These calculated values have been blurred a little, so none is exact

[approximate r2SCAN] bulk 2H-tungsten disulphide, interstitial magnesium diffusion, charge state +2: ΔEm for migration in the (0 0 1) plane = 1.04 eV